Q: What does ML-r²SCAN give for Ru and Al on each other's sites in Al2RuP3 (#97) (charge: 0)?
A: The energy cost of swapping two nearby atoms is 1.97 eV.

Task: estimate the ML-r²SCAN result for the (001) face of Sn5Mg2 (#59).
Answer: surface energy σ 0.44 J/m2

Q: What does ML-r²SCAN give for an amorphous SiO2/HfO2 stack with an oxide layer whose cations are 75% lutetium and 25% indium (remark: a learned potential made the glass; this method failed a lab check; the HfO2 is largely crystalline)?
A: The Vth shift is -0.193 V.

Task: estimate the ML-r²SCAN+rVV10 result for SrSe(100)/SiO2(101) [I-42d] (remark: this method failed a lab check).
Answer: work of separation 1.48 J/m2